compound  symmetry  method  incompressibility [GPa]
CeOSe  P4/nmm  ML-r²SCAN  100
Ca₂OZn₃  R3̄m  ML-r²SCAN  69
Pu₃Ta₁₈Zn₃C₁₁  Cmcm  ML-r²SCAN  212
Zr₂O  P4/nmm  ML-LDA  179